a-MgO–Ta₂O₅ (69.3 mol% MgO, 30.7 mol% Ta₂O₅); ML-r2SCAN+rVV10 (remark: a learned potential made the glass); modulus of elasticity 113 GPa